According to ML-r²SCAN+D4, the (011) surface of TeO2 [P2/c] has a γ_surf of 0.34 J m⁻².